Estimates from a network trained on simulations for known or invented materials (not calculations):

Tl(0001)/pseudobrookite-structured Ta3N5(110) | ML-r2SCAN+rVV10 with HSE06 band edges | electron Schottky barrier: 0.3 eV
TiN(001)/K2NiF4-structured Sr2TiO4(001) | ML-r2SCAN+rVV10 with HSE06 band edges | electron Schottky barrier: -0.1 eV
Cu3Au(111)/scheelite-structured CaMoO4(112) | ML-r2SCAN+rVV10 with HSE06 band edges | electron Schottky barrier: 0.8 eV
Nb(110) on SrMoO4(112) (scheelite structure) | ML-r2SCAN+rVV10 with HSE06 band edges | electron Schottky barrier: 0.7 eV
Tl(0001)/andalusite-structured Al2SiO5(001) | ML-r2SCAN+rVV10 with HSE06 band edges | electron Schottky barrier: 3.1 eV
Be(0001) on ScPO4(100) (zircon structure) | ML-r2SCAN+rVV10 with HSE06 band edges | electron Schottky barrier: 2.2 eV
Ir(001)/sinoite-structured Si2N2O(010) | ML-r2SCAN+rVV10 with HSE06 band edges | electron Schottky barrier: 4.5 eV
Cu(111)/fluorite-structured PbF2(111) | ML-r2SCAN+rVV10 with HSE06 band edges | electron Schottky barrier: 2.3 eV
Zr(0001)/orthorhombic perovskite-structured LaGaO3(120) | ML-r2SCAN+rVV10 with HSE06 band edges | electron Schottky barrier: 1.6 eV
Ir(111)/K2NiF4-structured Sr2TiO4(001) | ML-r2SCAN+rVV10 with HSE06 band edges | electron Schottky barrier: 1.3 eV
Tl(0001)/rutile-structured ZnF2(110) | ML-r2SCAN+rVV10 with HSE06 band edges | electron Schottky barrier: 0.6 eV
Sb(0001)/K-terminated cubic perovskite-structured KMgF3(001) | ML-r2SCAN+rVV10 with HSE06 band edges | electron Schottky barrier: 5.7 eV
Co(0001)/fluorite-structured CaF2(111) | ML-r2SCAN+rVV10 with HSE06 band edges | electron Schottky barrier: 3.8 eV
Bi(0001)/X1 oxyorthosilicate-structured La2SiO5(100) | ML-r2SCAN+rVV10 with HSE06 band edges | electron Schottky barrier: 3.3 eV
Ni(001)/orthorhombic perovskite-structured YAlO3(100) | ML-r2SCAN+rVV10 with HSE06 band edges | electron Schottky barrier: 3.3 eV
In(101)/rutile-structured SnO2(110) | ML-r2SCAN+rVV10 with HSE06 band edges | electron Schottky barrier: -0.5 eV